ML-r2SCAN+rVV10 predicts that an Im-3m Na(110)/Fm-3m Ba(111) junction has a contact potential of 0.3 eV. ML-r2SCAN+rVV10 predicts that a Fm-3m LaS(100)/P6_3/mmc Ti(10-11) junction, lattice match 4 has a contact potential of -2.0 eV. ML-r2SCAN+rVV10 predicts that Cmcm Y3Ge4(001) on P4/mmm TiAl(101), fit 3 has a contact potential of -0.5 eV. ML-r2SCAN+rVV10 gives C2/c Cu6Sn5(110) on I41md NbAs(001) a contact potential of 0.4 eV. ML-r2SCAN+rVV10 predicts that an I4_1/amd WB(001)/P6_3/mmc MnBi(10-11) junction has a contact potential of 1.2 eV. ML-r2SCAN+rVV10 gives a Fm-3m Cu(111)/P2_13 RhSi(100) junction, lattice match 3 a contact potential of 0.3 eV. ML-r2SCAN+rVV10 gives a P-3m1 PtSe2(0001)/Pm-3m MgAg(100) junction a contact potential of 1.2 eV. ML-r2SCAN+rVV10 gives a Pm-3m YZn(100)/Pm-3m Ti3InN(111) junction a contact potential of -0.5 eV.